Output of a DFT surrogate for real and hypothetical materials (not calculations):

tetragonal Mg₂OsO₄ (magnesium osmium oxide) [P4₁22] was studied in ML-HSE06, where its electronic permittivity equals 4.47. Within ML-HSE06, orthorhombic FeNp₂O₆ (iron neptunium oxide) [Aem2] is found to have an electronic permittivity of 5.40. orthorhombic MgAl₃SnN₅ (magnesium aluminum tin nitride) [C222₁] was studied in ML-HSE06, where its electronic permittivity equals 4.59. tetragonal Ag₂Sr₂TeSF₂ [P4mm] was studied in ML-r2SCAN, where its electronic permittivity equals 5.28. orthorhombic FrSCN [Pnma] was studied in ML-r²SCAN and r²SCAN+rVV10, where its electronic permittivity equals 2.81. tetragonal Cu₂HoLaO₂Se₂ [P4mm] was studied in ML-r2SCAN, where its electronic permittivity equals 7.28. orthorhombic HfP₂S₆ [Fdd2] was studied in ML-HSE06, where its electronic permittivity equals 4.53. Within ML-r2SCAN, rhombohedral InMgAsSe [R3m] is found to have an electronic permittivity by r2SCAN of 7.29. triclinic In₂K₂SiAsSe₅ [P1̄] was studied in ML-r²SCANh, where its electronic permittivity equals 5.16. orthorhombic Ta₃V₃In₄N₁₄ (tantalum vanadium indium nitride) [Cmce] was studied in ML-r2SCAN, where its electronic permittivity by r2SCAN equals 9.4. Within ML-r2SCAN, triclinic CdCsGeAs₂ [P1̄] is found to have an electronic permittivity by r2SCAN of 8.2. monoclinic Ag₂PdO₃ (silver palladium oxide) [C2/m] was studied in ML-HSE06, where its electronic permittivity equals 9.8. Within ML-r²SCAN+U and HSE06, Zr11VO24 [P1] is found to have an electronic permittivity of 4.60. HfSn6F16 [C2/c] was studied in ML-r²SCAN and r²SCAN+rVV10, where its electronic permittivity equals 3.18. monoclinic CdIr₂Se₄ (cadmium iridium selenide) [P2₁] was studied in ML-r2SCAN, where its electronic permittivity equals 14.0. Within ML-HSE06, on the structure from r²SCAN+rVV10, rhombohedral Ce₃Y₉HgS₁₉ (cerium yttrium mercury sulfide) [R3̄m] is found to have an electronic permittivity in HSE06 of 5.36.